Estimated by a model fitted to DFT

- R3̄m KLaTe₂ (0001) covered by I4/mmm Sr₄P₂O (101): surrogate r2SCAN+rVV10 W_sep 0.74 J/m^2
- Fm3̄m ZrN (100) covered by C2/m NbAs₂ (001): surrogate r2SCAN+rVV10 W_sep 2.35 J/m^2
- P4₂/mnm MgSb₂O₆ (100) covered by R3̄m AgScO₂ (011̄2): surrogate r2SCAN+rVV10 W_sep 1.01 J/m^2
- I4/mmm WSi₂ (001) covered by Fm3̄m LaS (100): surrogate r2SCAN+rVV10 W_sep 1.99 J/m^2